Calculated results with some random noise added

## cubic O₃Y₂ [Ia3̄, no. 206], (V_O + Hf_Y) complex
approximate HSE06 results
binding energy of the complex (> 0 is attractive) for Fermi level at the conduction band minimum: 0.3 eV

## wurtzite GaN [P63mc], Mn on Ga's site next to interstitial Ga
approximate HSE06 results
remark: Mn_Ga–Ga_i(+1) has rearranged away from the named sites
binding energy of the complex (> 0 is attractive) for Mn_Ga′ + Gaᵢ•• ⇌ (Mn_Ga-Gaᵢ)•: 2.7 eV

## cubic O₃Sc₂ [Ia3̄, no. 206], (F_O + Al_Sc) complex
approximate HSE06 results
binding energy of the complex (> 0 is attractive) for Al_Sc× + F_O• ⇌ (Al_Sc-F_O)•: 0.16 eV

## monoclinic Ga₂O₃, (S_O + Be_Ga) complex
approximate HSE06 results
binding energy of the complex (> 0 is attractive) for Be_Ga′ + S_O× ⇌ (Be_Ga-S_O)′: 0.64 eV

## bixbyite In2O3 [Ia-3], Mo on In's site next to interstitial O
approximate HSE06 results
binding energy of the complex (> 0 is attractive) for neutral pair from neutral constituents: 2.97 eV

## α-Al₂O₃ [R3̄c, no. 167], (Si_Al + Mg_Al) complex
approximate HSE06 results
remark: some electrons of Mg_Al–Si_Al(-4) may be the host's own; some electrons of Si_Al(-3) may be the host's own
binding energy of the complex (> 0 is attractive) for Mg_Al′ + Si_Al′′′ ⇌ (Mg_Al-Si_Al)′′′′: -0.58 eV

## 4H-CSi, (O_C + N_C) complex
approximate HSE06 results
binding energy of the complex (> 0 is attractive) for Fermi level at the conduction band minimum: 0.78 eV

## molybdenite (MoS₂) [P6₃/mmc, no. 194], (V_Mo + Ti_Mo) complex
approximate HSE06 results
binding energy of the complex (> 0 is attractive) for Ti_Mo′ + V_Mo× ⇌ (Ti_Mo-V_Mo)′: 1.16 eV